Surrogate-model predictions

We ran surrogate r²SCAN on diffusion of interstitial indium in wurtzite ZnO (charge state +1) and found that its migration barrier is 0.92 eV. We ran ML-predicted HSE06 on diffusion of interstitial barium in α-quartz GeO₂ (charge state +2) and found that its migration barrier is 0.44 eV. When oxygen-vacancy-assisted migration of oxygen-site bromine in rutile SnO₂ (charge state +1) is calculated with surrogate HSE06, the migration barrier is 3.2 eV. We ran ML-r²SCAN on hafnium-vacancy-assisted migration of hafnium-site boron in polar orthorhombic HfO₂ (charge state -5) and found that its migration barrier is 2.12 eV. We ran ML-HSE06 on diffusion of interstitial nitrogen in zinc-blende CdTe (charge state 0) and found that its migration barrier is 0.92 eV. We ran ML-r²SCAN on Y migration by the vacancy mechanism in SiC in P63mc (4H, on Si's site, paired with a vacancy of Si, charge +3) and found that its migration barrier is 4.98 eV. We ran surrogate r²SCAN on diffusion of interstitial silver in monoclinic ZrO₂ (charge state 0) and found that its migration barrier is 2.01 eV. We ran surrogate r²SCAN on diffusion of interstitial nickel in zinc-blende GaP (charge state +1) and found that its migration barrier is 0.48 eV.